Neural-network predictions for possibly hypothetical materials (not first-principles results).

We ran ML-r2SCAN+rVV10 on the YBi7Ge6O24(11-20) surface (space group R3, #146) and found that its VBM depth below vacuum is 6.45 eV.
We ran ML-r2SCAN+rVV10 on the Na9Mg2B3P2Se15(010) surface (space group P-1, #2) and found that its VBM depth below vacuum is 4.67 eV.
When the Li2Ba3ZrSi2O8(SO4)2(10-10) surface (space group P-3, #147) is calculated with ML-DFT-r2SCAN, the VBM depth below vacuum is 5.76 eV.
We ran ML-r2SCAN+rVV10 on the (100) surface of C4H6AgN3 (space group Pna21) and found that its VBM depth below vacuum is 5.10 eV.
When the (11-20) surface of Sb21Mo2As7Os4W6 (space group P63) is calculated with ML-r2SCAN+rVV10, the VBM depth below vacuum is 4.80 eV.
We ran ML-r2SCAN+rVV10 on the ZnGa2GeN4(110) surface (space group Pmn21, #31) and found that its VBM depth below vacuum is 5.88 eV.
When the Ga3P2O2F11(-111) surface (space group P-1, #2) is calculated with ML-r2SCAN+rVV10, the VBM depth below vacuum is 7.17 eV.
We ran ML-DFT-r2SCAN on the AlSiP2F(110) surface (space group Pca21, #29) and found that its VBM depth below vacuum is 6.22 eV.
When the (0001) surface of NaZr4MnBi2O15 (space group P3) is calculated with ML-DFT-r2SCAN, the VBM depth below vacuum is 6.01 eV.
We ran ML-r2SCAN+rVV10 on the LiScZn2S4(0001) surface (space group P-3m1, #164) and found that its VBM depth below vacuum is 4.33 eV.
When the (100) surface of MgTlSb (space group P4/nmm) is calculated with ML-r2SCAN+rVV10, the VBM depth below vacuum is 4.12 eV.
When the (131) surface of Ba3FeSbO7 (space group Cmcm) is calculated with ML-DFT-r2SCAN, the VBM depth below vacuum is 3.80 eV.
When the (112) surface of K4Ba6HfPt2S8 (space group P-4m2) is calculated with ML-r2SCAN+rVV10, the VBM depth below vacuum is 3.33 eV.
When the Mn4Hg4O(O2)F12(11-20) surface (space group R3m, #160) is calculated with ML-r2SCAN+rVV10, the VBM depth below vacuum is 6.03 eV.
We ran ML-r2SCAN+U on the K4Mg2Mn5O12(100) surface (space group I41/amd, #141) and found that its VBM depth below vacuum is 3.46 eV.
When the ZnBe4Te5(110) surface (space group I-4, #82) is calculated with ML-r2SCAN+rVV10, the VBM depth below vacuum is 5.59 eV.
When the GeP2N4(110) surface (space group Pna21, #33) is calculated with ML-r2SCAN+rVV10, the VBM depth below vacuum is 5.86 eV.
We ran ML-DFT-r2SCAN on the Ga2Zr2O7(10-1) surface (space group C2/c, #15) and found that its VBM depth below vacuum is 7.38 eV.
When the (10-10) surface of K2PdC2 (space group P-3m1) is calculated with ML-DFT-r2SCAN, the VBM depth below vacuum is 2.18 eV.
We ran ML-DFT-r2SCAN on the Na2BaSnTe4(100) surface (space group I-42m, #121) and found that its VBM depth below vacuum is 5.75 eV.
We ran ML-r2SCAN+rVV10 on the gallium monophosphide(10-10) surface (space group P63mc, #186) and found that its VBM depth below vacuum is 5.43 eV.
When the (11-1) surface of Ba10Hf5Fe5O28 (space group C2/m) is calculated with ML-DFT-r2SCAN, the VBM depth below vacuum is 3.41 eV.
We ran ML-DFT-r2SCAN on the Cs3K3CdCl8(0001) surface (space group R-3m, #166) and found that its VBM depth below vacuum is 5.60 eV.
When the (100) surface of C14H11LiO4 (space group P-1) is calculated with ML-r2SCAN+rVV10, the VBM depth below vacuum is 5.36 eV.
We ran ML-r2SCAN+rVV10 on the Bi6Sb4S15(0001) surface (space group P-3, #147) and found that its VBM depth below vacuum is 6.05 eV.
We ran ML-DFT-r2SCAN on the (001) surface of Na6Cu6B6Sb5 (space group P-1) and found that its VBM depth below vacuum is 3.00 eV.
We ran ML-DFT-r2SCAN on the Y4GaN5(001) surface (space group P2/m, #10) and found that its VBM depth below vacuum is 4.16 eV.
We ran ML-DFT-r2SCAN on the NaAuHfO3(001) surface (space group C2/m, #12) and found that its VBM depth below vacuum is 4.21 eV.
We ran ML-DFT-r2SCAN on the Cu2Ti2O5(001) surface (space group Cm, #8) and found that its VBM depth below vacuum is 5.44 eV.
We ran ML-DFT-r2SCAN on the TlZrSbO6(0001) surface (space group P312, #149) and found that its VBM depth below vacuum is 7.74 eV.
We ran ML-DFT-r2SCAN on the UCr23N48(11-2) surface (space group Cm, #8) and found that its VBM depth below vacuum is 4.84 eV.
When the KSnS4(10-2) surface (space group P21/c, #14) is calculated with ML-r2SCAN+rVV10, the VBM depth below vacuum is 4.77 eV.